{"formula": "CuGa2 in contact with AlGaSb2(110)", "xc": "ML-r2SCAN with HSE06 band edges", "remark": "this method failed a lab check", "Ec − EF at the interface [eV]": 0.53}
{"formula": "TaAl3 on Ga2AsP(001)", "xc": "ML-r2SCAN with HSE06 band edges", "remark": "this method failed a lab check", "Ec − EF at the interface [eV]": 0.85}
{"formula": "HfSi2 on CdSe(000-1)", "xc": "ML-r2SCAN with HSE06 band edges", "remark": "this method failed a lab check", "Ec − EF at the interface [eV]": 0.11}
{"formula": "Ru2B3 in contact with ZnS(110)", "xc": "ML-r2SCAN with HSE06 band edges", "remark": "this method failed a lab check", "Ec − EF at the interface [eV]": 1.32}
{"formula": "CoSi2 in contact with 3C-SiC(110)", "xc": "ML-r2SCAN with HSE06 band edges", "remark": "this method failed a lab check", "Ec − EF at the interface [eV]": 0.55}
{"formula": "Ca5Ge3 on GaN(0001)", "xc": "ML-r2SCAN with HSE06 band edges", "remark": "this method failed a lab check", "Ec − EF at the interface [eV]": 0.78}
{"formula": "FeB4 on AlGaAs2(110)", "xc": "ML-r2SCAN with HSE06 band edges", "remark": "this method failed a lab check", "Ec − EF at the interface [eV]": 0.72}
{"formula": "Mo2N in contact with InGaAs2(110)", "xc": "ML-r2SCAN with HSE06 band edges", "remark": "this method failed a lab check", "Ec − EF at the interface [eV]": -0.16}
{"formula": "Ti3Ir in contact with GaN(10-10)", "xc": "ML-r2SCAN with HSE06 band edges", "remark": "this method failed a lab check", "Ec − EF at the interface [eV]": 0.69}
{"formula": "ScCo in contact with GaN(0001)", "xc": "ML-r2SCAN with HSE06 band edges", "remark": "this method failed a lab check", "Ec − EF at the interface [eV]": 0.69}
{"formula": "PdAs2 in contact with H-terminated diamond(111)", "xc": "ML-r2SCAN with HSE06 band edges", "remark": "this method failed a lab check", "Ec − EF at the interface [eV]": 4.80}
{"formula": "RuO2 in contact with CdSe(0001)", "xc": "ML-r2SCAN with HSE06 band edges", "remark": "this method failed a lab check", "Ec − EF at the interface [eV]": 0.32}